| Formula | Space group | Case | Functional | Remark | Result |
|---|---|---|---|---|---|
| fcc aluminum (110)/monoclinic bismuth dioxide (100) | - | - | ML-r2SCAN+rVV10 with HSE06 band edges | this method failed a lab check | electron barrier 0.28 eV |
| NbGaSi$_{22}$O$_{48}$ | P1 | - | ML-r2SCAN+rVV10 | - | bulk modulus 38.1 GPa |
| Zr4Ti6V2Cr3C6 | R-3m | - | ML-DFT (r2SCAN) | - | energy of formation -0.53 eV per atom |
| indium (101) on a germanium dioxide (0001) (quartz type) substrate | - | - | ML-r2SCAN+rVV10 | this method failed a lab check | work of separation 0.31 J/m² |
| Pd$_{2}$Li$_{2}$Se | Pn$\bar{3}$m | - | ML-DFT (r2SCAN) | - | predicted band gap 0.00 eV |
| CoAl(110) on SrHfO3(001) (orthorhombic perovskite structure) | - | - | ML-r2SCAN+rVV10 with HSE06 band edges | - | electron barrier 2.00 eV |
| Si$_{1-x}$Ge$_{x}$ (x = 0.84375)/Al$_{x}$Ga$_{1-x}$As (x = 0.9375) on GaAs(001) | - | - | ML-HSE06 + spin-orbit coupling | this method failed a lab check | electron barrier from the first layer into the second -0.01 eV |
| Ni$_{2}$GaLu$_{2}$As$_{2}$P | F$\bar{4}$3m | Lu$_{i}$ migration, ion charge: 3, path: the easiest | ML-r2SCAN on a learned potential's paths | - | migration barrier 1.57 eV |
| PdTe$_{2}$Se | P$\bar{1}$ | - | ML-r2SCAN+rVV10 | - | energy of formation -0.21 eV per atom |
| a-Ta$_{0.54}$Zn$_{0.25}$Al$_{0.21}$O$_{1.92}$ | - | - | ML-r2SCAN+rVV10 | a learned potential made the glass | density 6.70 g/cm³ |
| a-Al$_{0.6}$Si$_{0.32}$B$_{0.08}$O$_{1.66}$ | - | - | ML-DFT (r2SCAN) | a learned potential made the glass | static dielectric constant 6.31 |
| Cr2Pd8As | Immm | - | ML-DFT (r2SCAN) | - | predicted band gap 0.00 eV |
| NpO$_{5}$P | C2/c | - | ML-DFT (r2SCAN) | - | mean electron mass 7.0 electron masses |
| Al$_{0.5625}$Ga$_{0.4375}$As$_{0.6875}$Sb$_{0.3125}$/In$_{0.6875}$Ga$_{0.3125}$As$_{0.5625}$P$_{0.4375}$ on GaAs(110) | - | - | ML-HSE06 + spin-orbit coupling | this method failed a lab check | electron barrier from the first layer into the second -0.40 eV |
| Nb$_{3}$Ir/silica interface | - | - | ML-DFT (r2SCAN) | a learned potential made the glass | unrelaxed work of separation 2.04 J/m² |
| Na$_{5}$K$_{2}$Cs$_{3}$Se$_{3}$O$_{2}$ | P4/nmm | - | ML-DFT (r2SCAN) | - | shear modulus 13.8 GPa |
| a-Ti$_{0.72}$Hf$_{0.28}$O$_{x}$ | - | - | ML-r2SCAN+rVV10 | a learned potential made the glass | formation energy -3.43 eV/atom |
| Pb | I4$_{1}$/amd | tantalum dissolved at low concentration | ML-DFT (r2SCAN) | - | heat of solution from its element 2.28 eV |
| I4/mmm Ba2ZnN2(101) on Pnma SnSe(100) | - | - | ML-r2SCAN+rVV10 | this method failed a lab check | work of separation 0.80 J/m² |
| GePdPbBr$_{3}$F$_{3}$ | P2$_{1}$/c | - | ML-r2SCAN+rVV10 | - | bulk modulus 22.3 GPa |
| largely disordered Zr$_{3}$Ir/alumina interface | - | - | ML-DFT (r2SCAN) | a learned potential made the glass | unrelaxed work of separation 3.90 J/m² |
| Ga$_{2}$AsSb (110) contacted by rhodium monoarsenide | - | - | ML-DFT (r2SCAN) | - | interface energy 0.50 J/m² |
| Rh5As2 | P63cm | (11-20) surface | ML-DFT (r2SCAN) | - | work function 4.73 eV |
| Ir$_{2}$Os(0001) slab | P3$_{1}$12 | - | ML-DFT (r2SCAN) | - | work function 5.48 eV |
| Rh$_{3}$Sn/silica interface | - | - | ML-DFT (r2SCAN) | a learned potential made the glass | unrelaxed work of separation 0.24 J/m² |
| CuAu(101) on CaO(001) (rock salt structure) | - | - | ML-r2SCAN+rVV10 | this method failed a lab check | work of separation 0.86 J/m² |
| tin (100) on a scheelite-structured calcium molybdate (112) substrate | - | - | ML-r2SCAN+rVV10 with HSE06 band edges | - | electron barrier 0.67 eV |
| titanium ditelluride–monolayer platinum diselenide interface | - | - | ML-r2SCAN+rVV10 | - | unrelaxed work of separation 0.28 J/m² |
| cubic yttrium dihydride (111) with a cubic iridium (111) overlayer | - | - | ML-r2SCAN+rVV10 | this method failed a lab check | work of separation 3.46 J/m² |
| Rb2Ru(IO3)6 | R-3 | - | ML-hybrid DFT (HSE06) | - | predicted band gap 2.46 eV |
| Mg$_{3}$PtSr$_{4}$ | Pmm2 | - | ML-DFT (r2SCAN) | - | bulk modulus 23.1 GPa |
| Rb6Hf2ZrTe9 | P21/c | Te vacancy, in the growth that favours it most | ML-r2SCAN+rVV10 with HSE06 band edges | further charges may be stable | formation energy with Fermi level in mid gap 1.72 eV |